Neural-network predictions for known or invented materials

Within ML-r²SCAN+rVV10, monolayer Bi2Te3 on Rh(111) is found to have an ideal work of separation (unrelaxed) of 1.89 J/m^2.
Within ML-r²SCAN+rVV10, a CuZn (110) contact to ML MoSi2N4 is found to have an ideal work of separation (unrelaxed) of 0.36 J/m^2.
a TaSe2 contact to ML phosphorene was studied in ML-r²SCAN+rVV10, where its ideal work of separation (unrelaxed) equals 0.30 J/m^2.
an Ag (110) contact to ML α-In2Se3 (octahedral In down) was studied in ML-r²SCAN+rVV10, where its ideal work of separation (unrelaxed) equals 0.91 J/m^2.
Within ML-r²SCAN+rVV10, a CoSi2 (110) contact to ML SnO is found to have an ideal work of separation (unrelaxed) of 1.43 J/m^2.
a NbSe2 contact to ML ZrS2 was studied in ML-r²SCAN+rVV10, where its ideal work of separation (unrelaxed) equals 0.25 J/m^2.
a TiN (100) contact to ML MoSSe (Se side down) was studied in ML-r²SCAN+rVV10, where its ideal work of separation (unrelaxed) equals 0.64 J/m^2.
Within ML-r²SCAN+rVV10, an Ir (100) contact to ML BiOI is found to have an ideal work of separation (unrelaxed) of 0.97 J/m^2.
Within ML-r²SCAN+rVV10, monolayer PbI2 on Pb(111) is found to have an ideal work of separation (unrelaxed) of 0.25 J/m^2.
a Co (10-10) contact to ML MoS2 was studied in ML-r²SCAN+rVV10, where its ideal work of separation (unrelaxed) equals 1.35 J/m^2.
a HfTe2 contact to ML SnO was studied in ML-r²SCAN+rVV10, where its ideal work of separation (unrelaxed) equals 0.20 J/m^2.
a Mo (110) contact to ML MoTe2 was studied in ML-r²SCAN+rVV10, where its ideal work of separation (unrelaxed) equals 1.59 J/m^2.
Within ML-r²SCAN+rVV10, a Zn (0001) contact to ML PdSe2 is found to have an ideal work of separation (unrelaxed) of 0.54 J/m^2.
Within ML-r²SCAN+rVV10, an In (101) contact to ML ZrNCl is found to have an ideal work of separation (unrelaxed) of 0.32 J/m^2.
a Ta (111) contact to ML MoSi2N4 was studied in ML-r²SCAN+rVV10, where its ideal work of separation (unrelaxed) equals 0.61 J/m^2.
Within ML-r²SCAN+rVV10, a ZrC (100) contact to ML GaS is found to have an ideal work of separation (unrelaxed) of 0.50 J/m^2.
Within ML-r²SCAN+rVV10, monolayer PtS2 on Zn(10-10) is found to have an ideal work of separation (unrelaxed) of 0.51 J/m^2.
Within ML-r²SCAN+rVV10, an Ir (100) contact to ML ZrNCl is found to have an ideal work of separation (unrelaxed) of 0.42 J/m^2.
monolayer WSi2N4 on Pt(110) was studied in ML-r²SCAN+rVV10, where its ideal work of separation (unrelaxed) equals 0.74 J/m^2.
a Hf (0001) contact to ML MoSSe (Se side down) was studied in ML-r²SCAN+rVV10, where its ideal work of separation (unrelaxed) equals 2.12 J/m^2.
Within ML-r²SCAN+rVV10, a NbC (100) contact to ML BiOBr is found to have an ideal work of separation (unrelaxed) of 0.45 J/m^2.
a Cu3Au (111) contact to ML TiS3 was studied in ML-r²SCAN+rVV10, where its ideal work of separation (unrelaxed) equals 1.04 J/m^2.
a VN (100) contact to ML ZrS2 was studied in ML-r²SCAN+rVV10, where its ideal work of separation (unrelaxed) equals 0.86 J/m^2.
Within ML-r²SCAN+rVV10, an Ir (111) contact to ML InSe is found to have an ideal work of separation (unrelaxed) of 0.91 J/m^2.
an In (101) contact to ML MoSSe (Se side down) was studied in ML-r²SCAN+rVV10, where its ideal work of separation (unrelaxed) equals 0.44 J/m^2.
a Ru (11-20) contact to ML MoS2 was studied in ML-r²SCAN+rVV10, where its ideal work of separation (unrelaxed) equals 2.33 J/m^2.
Within ML-r²SCAN+rVV10, a PtTe2 contact to ML GaTe is found to have an ideal work of separation (unrelaxed) of 0.24 J/m^2.
a NiSi2 (110) contact to ML PtSe2 was studied in ML-r²SCAN+rVV10, where its ideal work of separation (unrelaxed) equals 0.50 J/m^2.
a RhTe2 contact to ML Bi2Se3 was studied in ML-r²SCAN+rVV10, where its ideal work of separation (unrelaxed) equals 0.30 J/m^2.
a Hf (0001) contact to ML MoSSe (S side down) was studied in ML-r²SCAN+rVV10, where its ideal work of separation (unrelaxed) equals 3.27 J/m^2.
Within ML-r²SCAN+rVV10, a Ru (0001) contact to ML h-BN is found to have an ideal work of separation (unrelaxed) of 0.46 J/m^2.
Within ML-r²SCAN+rVV10, a TiC (100) contact to ML ZrS2 is found to have an ideal work of separation (unrelaxed) of 0.63 J/m^2.